ML estimates (not simulated directly).

| Crystal | Symmetry | Method | Elastic stiffness C11 [GPa] |
|---|---|---|---|
| Sn2K | No. 194 | ML-r2SCAN meta-GGA | 52 |